{"compound": "ScFe2SiRh", "space_group": "I4mm", "method": "ML-r2SCAN", "rms Fermi velocity [×10⁵ m/s]": 3.53}
{"compound": "Ca5Bi4Au", "space_group": "P4/mmm", "method": "ML-r2SCAN", "reflectance (633 nm) [%]": 57.1}
{"compound": "CsAcMgTe3", "space_group": "Cmcm", "system": "at 300 K", "method": "ML-r2SCAN+rVV10", "lattice thermal diffusivity [mm²/s]": 0.83}
{"compound": "monoclinic Ba₂Sr₃Ca₃Y₂Si₁₀", "space_group": "Cm", "method": "ML-r2SCAN", "reflectance (550 nm) [%]": 39.8}
{"compound": "cubic Ba₄HfN₄", "space_group": "P-43n", "method": "ML-r2SCAN+rVV10", "volume [Å³/atom]": 22.4}
{"compound": "hexagonal SmNiSi", "space_group": "P-6m2", "method": "ML-r2SCAN", "absorption of a small sphere in water (400 to 700 nm) [μm²/μm³]": 29.4}
{"compound": "C3H10N2SeZn", "space_group": "Pbcm", "method": "ML-HSE06", "estimated least direct gap with spin-orbit coupling [eV]": 4.65}
{"compound": "triclinic K₇Sn₃AuI₃Br₁₂", "space_group": "P-1", "method": "ML-r2SCAN + SOC", "r2SCAN gap with the coupling [eV]": 0.94}
{"compound": "Sc3PO7", "space_group": "C2221", "method": "ML-HSE06", "estimated least direct gap [eV]": 5.70}
{"compound": "orthorhombic Y₃Pt₄", "space_group": "Immm", "method": "ML-r2SCAN", "elastic constant (C66) [GPa]": 45.0}
{"compound": "SY3Si2", "space_group": "Fmm2", "method": "ML-r2SCAN", "interband ε2 (0.75 eV)": 21.8}
{"compound": "tetragonal ZrFeTe₄", "space_group": "P4/nmm", "method": "ML-r2SCAN+rVV10", "permittivity at 633 nm (ε1)": 5.7}
{"compound": "Y4SnSb3", "space_group": "Pm-3m", "method": "ML-r2SCAN+rVV10", "interband ε2 (1 eV)": 16.2}
{"compound": "monoclinic Fr₃Ag₅Rh", "space_group": "C2/m", "method": "ML-r2SCAN", "rms Fermi velocity [×10⁵ m/s]": 3.93}
{"compound": "tetragonal ScHfCoRh", "space_group": "P4mm", "method": "ML-r2SCAN", "spin polarisation at Fermi level [%]": 51}
{"compound": "trigonal BaZnSnF₆", "space_group": "P3", "method": "ML-r2SCAN", "largest longitudinal e [C/m²]": 1.74}
{"compound": "In₀.₅Ga₀.₅As₀.₅P₀.₅/Al₀.₉₃₇₅Ga₀.₀₆₂₅As₀.₇₅P₀.₂₅ on ZnSe(001)", "method": "ML-HSE06 + SOC", "estimated second layer's gap [eV]": 1.95}
{"compound": "rhombohedral LiRhTeS", "space_group": "R3m", "method": "ML-r2SCAN shifted to the HSE06 gap", "birefringence at long wavelengths": 0.52}
{"compound": "orthorhombic Hf₂Al₂V₆Ga₃Ir₁₀", "space_group": "Amm2", "method": "ML-r2SCAN", "reflectance (650 nm) [%]": 55.2}
{"compound": "Ba3Pd4In2", "space_group": "C2/m", "method": "ML-r2SCAN", "interband ε2 (3 eV)": 8.2}
{"compound": "triclinic ScPRh₂W₂", "space_group": "P1", "method": "ML-r2SCAN", "net moment [μB/atom]": 0.000}
{"compound": "AcIrZn", "space_group": "P213", "method": "ML-r2SCAN", "states at Fermi level [per eV per atom]": 0.447}
{"compound": "RbCu4P2", "space_group": "R-3m", "method": "ML-r2SCAN", "reflectance (450 nm) [%]": 36.7}
{"compound": "triclinic MgTaWO₆", "space_group": "P-1", "system": "at 300 K", "method": "ML-r2SCAN+U", "tunnelling percent of conductivity": 7.8}